Machine-learning estimates, not calculations

I-42d CuGaSe2(101) on P-4m2 AlGaAs2(100) [zincblende (110)]
functional: ML-r²SCAN+rVV10
work of separation: 0.74 J/m²

hexagonal MoP(10$\bar{1}$1)/rhombohedral Sb(0001) interface
functional: ML-r²SCAN+rVV10
work of separation: 1.54 J/m²

P6/mmm YB2(11-20) on P63/mmc Co(10-10)
functional: ML-r²SCAN+rVV10
work of separation: 3.47 J/m²

Re(0001) on In2O3(11−20) (corundum structure)
functional: ML-r²SCAN+rVV10
remark: this method failed a lab check: a work of adhesion's change between two substrates
work of separation: 2.46 J/m²

monoclinic SrGa$_{4}$O$_{7}$(100)/cubic CsPbBr$_{3}$(100) interface
functional: ML-r²SCAN+rVV10
work of separation: 0.97 J/m²

P21/m ZrSe3(001) on Pbcn CaNb2O6(010)
functional: ML-r²SCAN+rVV10
work of separation: 0.33 J/m²

tetragonal WSi$_{2}$(101)/A15 W(110) interface
functional: ML-r²SCAN+rVV10
work of separation: 4.71 J/m²

rhombohedral MgPdF$_{6}$(0001)/hexagonal BeO(11$\bar{2}$0) interface
functional: ML-r²SCAN+rVV10
work of separation: 0.47 J/m²

cubic CoSi$_{2}$(110)/ζ-Fe2N-type W$_{2}$C(010) interface
functional: ML-r²SCAN+rVV10
work of separation: 4.23 J/m²

Ce(111)/AlPO$_{4}$(10$\bar{1}$2) interface
functional: ML-r²SCAN+rVV10
remark: this method failed a lab check: a work of adhesion's change between two substrates
work of separation: 1.68 J/m²

R-3m RbLaS2 (0001) with a P63/mmc V2AlC (0001) overlayer
functional: ML-r²SCAN+rVV10
remark: this method failed a lab check: work of separation
work of separation: 0.38 J/m²

Fm-3m Mg2Si(111) on R-3m RbSmSe2(0001)
functional: ML-r²SCAN+rVV10
work of separation: 0.24 J/m²